Estimated by a model fitted to DFT

| Formula | Space group | System | Functional | Remark | Result |
|---|---|---|---|---|---|
| SiC | F-43m | Au migration by the vacancy mechanism, 3C, on Si's site, paired with a vacancy of Si, charge +1 | estimated HSE | - | migration barrier 4.58 eV |
| monoclinic HfO2 | - | beryllium–indium complex (Be_Hf–In_Hf) | surrogate HSE | - | pairing energy for (Be_Hf-In_Hf)^{3-} from Be_Hf^{2-} + In_Hf^{1-} (positive means attraction) -0.15 eV |
| zinc-blende ZnS | F-43m, cubic | titanium–yttrium complex (Ti_Zn–Y_Zn) | ML-estimated HSE | shallow levels aren't counted | charge-state transition level (3+/2+) under the CBM 2.44 eV |
| bixbyite In2O3 | Ia-3, cubic | boron–nickel complex (B_In–Ni_In) | surrogate HSE | shallow levels aren't counted | charge-state transition level (1+/0) under the CBM 1.65 eV |
| zircon-type HfSiO4 | - | boron–carbon complex (B_Si–C_O) | ML-estimated HSE | - | pairing energy for (B_Si-C_O)^{3-} from B_Si^{1-} + C_O^{2-} (positive means attraction) -1.17 eV |
| ZrSiO4 | I41/amd | Fe on Zr's site next to La on Zr's site | ML-estimated HSE | - | pairing energy for (Fe_Zr-La_Zr)^{3-} from Fe_Zr^{2-} + La_Zr^{1-} (positive means attraction) -0.45 eV |
| monoclinic Ga2O3 | - | sulfur–manganese complex (S_O–Mn_i) | ML-predicted HSE | shallow levels aren't counted | charge-state transition level (1+/0) referenced to the VBM 3.6 eV |
| zincite (ZnO) | - | silicon–lithium complex (Si_Zn–Li_i) | ML-predicted HSE | - | pairing energy for neutral defects (positive means attraction) -1.03 eV |
| rhombohedral LaAlO3 | R-3c | Cd on La's site next to a vacancy of Al | ML-estimated HSE | - | pairing energy for (Cd_La-V_Al)^{2-} from Cd_La^{1-} + V_Al^{1-} (positive means attraction) 0.34 eV |
| zinc-blende GaAs | F-43m, cubic | carbon–iron complex (C_As–Fe_Ga) | ML-HSE | shallow levels aren't counted | charge-state transition level (0/1-) referenced to the VBM 0.04 eV |
| α-quartz SiO2 | P3_221, trigonal | nitrogen–vacancy complex (N_O–V_Si) | ML-HSE | - | pairing energy for p-type limit, E_F = E_v (positive means attraction) 4.84 eV |
| beta-Si3N4 | P6_3/m, hexagonal | strontium–manganese complex (Sr_Si–Mn_i) | ML-HSE | shallow levels aren't counted | charge-state transition level (0/1-) referenced to the VBM 2.9 eV |
| zinc-blende ZnSe | F-43m | Ga on Se's site next to Si on Zn's site | estimated HSE | shallow levels aren't counted | charge-state transition level (2+/1+) referenced to the VBM 0.21 eV |
| diamond cubic Si | Fd-3m, cubic | zinc–beryllium complex (Zn_Si–Be_i) | estimated HSE | - | pairing energy for E_F = E_v + E_g/2 (positive means attraction) 2.15 eV |
| zinc-blende Si0.5Ge0.5 | F-43m, cubic | platinum–vacancy complex (Pt_Si–V_Ge), an ordered alloy | ML-estimated HSE | shallow levels aren't counted | charge-state transition level (1-/2-) referenced to the VBM 0.74 eV |
| A-La2O3 | - | carbon–carbon complex (C_O–C_O) | ML-HSE | shallow levels aren't counted | charge-state transition level (4+/2+) referenced to the VBM 2.42 eV |
| CaF2 | Fm-3m | N migration by the interstitial mechanism, fluorite-type, charge -3 | ML-estimated r²SCAN | - | migration barrier 1.42 eV |
| Cu2O | Pn-3m | As on Cu's site next to interstitial Cr | estimated HSE | - | pairing energy for neutral defects (positive means attraction) 0.25 eV |
| cubic CdTe | - | oxygen–phosphorus complex (O_Te–P_Te) | ML-HSE | - | pairing energy for E_F = E_v + E_g/2 (positive means attraction) 0.1 eV |
| wurtzite GaN | P6_3mc, hexagonal | migration of the Zr_Ga–V_Ga pair, charge state -2 | estimated r²SCAN | - | migration barrier 2.39 eV |
| ordered Hf0.5Zr0.5O2 | Pc, monoclinic | aluminum–sulfur complex (Al_Hf–S_O), an ordered alloy | ML-HSE | - | pairing energy for E_F = E_v + E_g/2 (positive means attraction) 1.08 eV |
| InGaZnO4 | P2/m, monoclinic | rhenium–oxygen complex (Re_Ga–O_i), an ordered alloy | ML-predicted HSE | - | pairing energy for (Re_Ga-O_i)^{1-} from Re_Ga^{1+} + O_i^{2-} (positive means attraction) 1.51 eV |
| Y2O3 | Ia-3 | Co migration by the interstitial mechanism, bixbyite, charge +2 | estimated HSE | - | migration barrier 1.22 eV |
| MgO | Fm-3m | Zn on Mg's site next to a vacancy of Mg | surrogate HSE | - | pairing energy for (Zn_Mg-V_Mg)^{1+} from Zn_Mg^{1+} + V_Mg^{0} (positive means attraction) 0.79 eV |
| cubic InP | F-43m, cubic | vacancy–nickel complex (V_In–Ni_i) | ML-predicted HSE | - | pairing energy for (V_In-Ni_i)^{2-} from V_In^{2-} + Ni_i^{0} (positive means attraction) 1.54 eV |
| SnO | P4/nmm | Pt migration by the interstitial mechanism, tetragonal, charge 0 | ML-r²SCAN | - | migration barrier 0.81 eV |
| diamond-cubic Ge | Fd-3m, cubic | bismuth–platinum complex (Bi_Ge–Pt_Ge) | estimated HSE | - | pairing energy for (Bi_Ge-Pt_Ge)^{1-} from Bi_Ge^{1+} + Pt_Ge^{2-} (positive means attraction) 0.74 eV |
| zinc-blende BAs | F-43m, cubic | platinum hopping between interstitial positions, charge state +2 | ML-HSE | - | migration barrier 1.81 eV |
| diamond (C) | - | gallium–phosphorus complex (Ga_C–P_C) | surrogate HSE | - | pairing energy for (Ga_C-P_C)^{1+} from Ga_C^{0} + P_C^{1+} (positive means attraction) -0.65 eV |
| alpha-Al2O3 | R-3c, rhombohedral | iron–magnesium complex (Fe_Al–Mg_Al) | ML-predicted HSE | shallow levels aren't counted | charge-state transition level (2-/3-) referenced to the VBM 7.99 eV |
| 2H-AlN | - | iodine–molybdenum complex (I_N–Mo_Al) | estimated HSE | - | pairing energy for (I_N-Mo_Al)^{3+} from I_N^{2+} + Mo_Al^{1+} (positive means attraction) -0.7 eV |
| monoclinic ZrO2 | P21/c | interstitial H next to interstitial Li | surrogate HSE | - | pairing energy for neutral defects (positive means attraction) 2.61 eV |